Estimates, from a fitted model

# ML-estimated photoelectric work function [eV]; ML-estimated highest zone-center phonon frequency [cm-1]; ML-estimated bulk modulus [GPa]
TlBi0.8Sb0.2Te2 | 4.76 106 35
Ga1.98Si0.02Se3 | 4.97 332 45
BaSnO2 | 3.75 549 51
Zr5N6 | 2.81 628 210
CH6NPtCl3 | 5.17 3019 14
Rb3P | 2.02 153 14
EuO6 | 5.47 1251 29
Rb2MgGe3Os3Se14 | 4.79 339 27
La0.6Ca0.4B6 | 2.71 1155 170
PrP6 | 3.94 507 52
Ni2O | 4.79 471 180
Sn0.06Pb0.94 | 4.17 85.7 42
ZrS0.55Te1.45 | 5.03 302 33
KYbBiOF5 | 4.43 647 53
GeSb2Se4 | 5.32 217 41
La0.9Sr0.1B6 | 2.64 1185 170
CH5P2SnBr3 | 4.77 2635 11
Ca2Si3 | 3.19 425 62
Zr3Si | 3.58 330 110
Rb9Sc2Sb5 | 2.43 234 16
BaPtO3 | 4.88 617 90
Ta3O7 | 5.64 940 150
Cu0.75Zn0.25 | 4.62 236 130
Ta3Si | 4.12 313 210
Cd0.98Zn0.02 | 4.08 110 45
La0.1Ba0.9 | 2.54 99.3 10
GeH5CI3N2 | 4.93 2761 11
C0.5B0.5 | 4.72 1277 230
InO | 4.55 505 90
C6Br4HgI2N3 | 5.07 1935 9
V0.8Nb0.2Se2 | 5.32 334 47
Y2Ir | 2.86 177 79